NbFePb₂O₆ (P1̄) by ML-r2SCAN+U -> sound velocity vT (shear mode) 2.35 km s⁻¹
AlZnZr₂ (P4/mmm) by ML-DFT (r2SCAN) -> real part of the dielectric function at 633 nm 0.4
NdTlS₂ (R3̄m), Mn_Nd, in the growth regime where the defect forms most readily by ML-r2SCAN+rVV10 with HSE06 band edges (remark: further charges may be stable) -> E_form at the VBM (q = 0) 0.95 eV
Sn₃AlInAs₄ (P3m1) by ML-r2SCAN+rVV10 -> cohesive energy 3.41 eV/atom
Ca₃Ge₂O₇ (I4/mmm) by ML-r2SCAN shifted to the HSE06 gap -> ordinary index no at 589 nm (E ⊥ c) 1.89
Cs3Np2Cl9 (R-3c) by ML-r2SCAN+U+rVV10 shifted to the HSE06 gap -> estimated onset–gap separation (E_onset − E_gap) 0.097 eV
Cd₂Cu₂CoTi₂ (I4/mmm) by ML-DFT (r2SCAN) -> abs(P(EF)) 0.4 %
amorphous Ti₀.₄₂In₀.₃₉Si₀.₁₉O₁.₈ by ML-r2SCAN+rVV10 (remark: a learned potential made the glass) -> average distance between bonded atoms 1.992 Å
Y2Mn3As3O14 (C2/m) by ML-r2SCAN+U shifted to the HSE06 gap -> linear absorption coefficient (direct transitions, 589 nm) 0.0 per μm
K3GdSi2O7 (P63/mcm) by ML-DFT (r2SCAN) -> total magnetic moment per atom 0.504 μB per atom
amorphous Ta₀.₇Al₀.₂₂La₀.₀₈O₂.₂ by ML-r2SCAN with HSE06's shift (remark: a learned potential made the glass; this method failed a lab check) -> index of refraction at 633 nm 2.006
Pd₁₄Ga₆Mn₁₀HfCa (P1̄) by ML-DFT (r2SCAN) -> real part of the dielectric function at 633 nm -2.1